# Machine-learning estimates

Within ML-r2SCAN meta-GGA, intermetallic Mg₄PdPt in I422 is found to have a plasma energy ħω_p of 5.2 eV.
Within ML-r2SCAN+rVV10, a-GeTeSe (atomic ratio Ge:Te:Se = 45:33:22) (remark: a learned potential made the glass) is found to have a per-atom formation energy of 0.0 eV atom⁻¹.
BL CdIn₂Se₄ was studied in ML-r2SCAN+rVV10 (remark: this method failed a lab check), where its interlayer separation energy equals 0.31 J/m².
Within ML-r2SCAN+rVV10, AsH5C5N2Cl6 in P21/c is found to have a me* of 4 m₀.
Within ML-r2SCAN+rVV10 with HSE06 band edges, the Cd(0001)–trigonal boria-structured B₂O₃(011̄1) interface is found to have a ΦBn of 2.6 eV.
Within ML-r2SCAN+rVV10, BaAgSb(101̄0) on top of BaCO₃(101) (remark: this method failed a lab check) is found to have a work of interfacial separation of 0.5 J/m².
Within ML-r2SCAN+rVV10, NiBiTe₂ (nickel bismuth telluride) in P2₁/c is found to have a plasma energy ħω_p of 2.3 eV.
Within ML-r2SCAN meta-GGA, a neutral Te vacancy in Tl2HgSnTe4 in I-42m (Te-rich) is found to have a defect formation enthalpy ΔHf of 1.1 eV.
GaAl₇N₈ (gallium aluminum nitride) in Cm (temp. 300 K) was studied in ML-r2SCAN meta-GGA, where its monoisotopic lattice thermal conductivity equals 143 W/m-K.
The (001) face of Rb₂CrS₂ (rubidium chromium sulfide) in Immm was studied in ML-r2SCAN meta-GGA, where its IP equals 1.4 eV.
Si₁₆O₃₁ in C2 was studied in ML-r2SCAN+rVV10, where its enthalpy of formation equals -3.0 eV atom⁻¹.
Within ML-r2SCAN+U, HgBe₃O₄ (mercury beryllium oxide) in Pca2₁ (temp. 300 K) is found to have a monoisotopic lattice thermal conductivity of 7 W/m-K.
Within ML-PBEsol+SOC, Hf5C3N7 in P3m1 is found to have a bulk resistivity at room temperature of 75 μΩ cm.
Within ML-r2SCAN with HSE06 band edges, the W₂B/GaN(101̄0) interface (remark: this method failed a lab check) is found to have a ΦBn of 0.7 eV.
Within ML-r2SCAN+rVV10, the 1T-Nb₂GeSe₂ bilayer (remark: this method failed a lab check) is found to have an interlayer separation energy of 0.40 J/m².
Within ML-r2SCAN meta-GGA, crystalline Mo₃NbC₄ in contact with SiO₂ (remark: a learned potential made the glass; this method failed a lab check) is found to have an effective work function of the metal on the dielectric of 4.2 eV.